Machine-learning estimates (not simulated directly).

| crystal | space group | case | method | surface energy [J/m2] |
|---|---|---|---|---|
| Co2Au | P-6m2 | (0001) surface | ML-r2SCAN meta-GGA | 1.04 |